All values below are estimates from a machine-learned model of what the named method would give, not calculations or measurements. Some random noise has been added.

Question: For a defect pair of a F-on-N substitution and a vanadium-on-Ga substitution in alpha-GaN, what is the binding energy (positive if they attract) (between neutral defects) in estimated HSE06? Answer: 0.4 eV.
Note that the estimated r²SCAN solute segregation energy (energy with the dopant at its preferred interface site less that with it in the semiconductor) for substitutional antimony on the Si site at the plane of contact between amorphous Dy2O3 and SiGe(001) (remark: an idealized interface; a learned potential made the glass) is -0.12 eV.
Within the estimated HSE06 approximation, the complex binding energy for neutral defects (positive = bound) for the (Y$_{\mathrm{Si}}$–Ca$_{\mathrm{Zr}}$) defect complex in zircon-type ZrSiO$_4$ takes the value about 0.46 eV.
Our estimated r2SCAN+rVV10 estimate of the relaxed separation energy per unit area for Ag(111) on ReB2(11-20) with oxygen at a coverage of 0.85 ML where the two meet (remark: this method has passed no lab check, and failed one on pairs that react) is 1.2 J/m^2.
Note that the estimated r²SCAN work of adhesion (energy per area to part the interface into relaxed surfaces, leaving the impurity where the energy is lower) for a film of Sn(100) on V-terminated V2AlC(0001) with 11.3 chlorine atoms per square nanometre at the interface (remark: not checked against measurements) is 0.3 J/m^2.
Note on F on O's site next to Re on Zr's site in monoclinic ZrO2 (P21/c): binding energy (positive if they attract) (between neutral defects) with estimated HSE06 is 3.7 eV.
Checked the estimated r2SCAN+rVV10 relaxed separation work for Co(0001) in contact with Si2N2O(110) across an interface containing 6.6 atoms of nitrogen per square nanometre (remark: this method failed its lab check) and got about 1.5 J/m^2.
Going by estimated r²SCAN, the relaxed separation energy per unit area for the Al(111)/B-terminated AlB2(0001) junction incorporating a sheet density of 9.7e14 fluorine atoms per cm² (remark: not checked against measurements) should be 1.9 J/m^2.
For the Cr-Cu pair (Cr_Ge–Cu_Ge) in zinc blende Si₀.₅Ge₀.₅ (an ordered alloy), the estimated HSE06 pair binding energy (isolated defects minus complex) for neutral defects is about 0.62 eV.
In this work, the interfacial dopant segregation energy for a substitutional selenium atom at the buried interface of ReSi (relaxed from COD 4124670)-covered Si(111) (remark: an idealized interface) at the estimated r²SCAN level is -1.3 eV.
In this work, the segregation energy per dopant atom for aluminum on a host lattice site placed at the amorphous Y0.8Sr0.2O1.4-on-Si(001) interface (remark: an idealized interface; a learned potential made the glass) at the estimated r²SCAN level is -0.89 eV.
For a single iron interstitial at an interface site in the CoSi (FeSi type)/SiGe(110) stack (remark: an idealized interface), the estimated r²SCAN bulk-to-interface transfer energy (dopant energy at the best interface site minus that in the semiconductor) is -3.1 eV.
Here the complex binding energy (neutral defects, > 0 is attractive) for the Sn–Hf complex (Sn$_{\mathrm{Sc}}$–Hf$_{\mathrm{i}}$) in cubic scandium sesquioxide (Ia-3) is given by estimated HSE06 as 1.5 eV.
Next is a single vanadium interstitial located at the SiGe(110)/Mo boundary (remark: an idealized interface), where estimated r²SCAN puts the dopant segregation energy (best interface site relative to the semiconductor interior, negative if the interface is preferred) at about -3.06 eV.
Q: What is the estimated r²SCAN interfacial segregation energy (energy at the preferred interface site, taking the semiconductor interior as zero) for the N_i defect placed at the ScGe-on-Ge(111) interface (remark: an idealized interface)? A: about -3.22 eV.
The short answer is that the estimated HSE06 interstitial detachment energy (cost of moving the added interstitial far from the cluster, all species neutral) for α-germanium containing the oxygen interstitial attached to the vacancy-dopant cluster N2V is 2.6 eV.
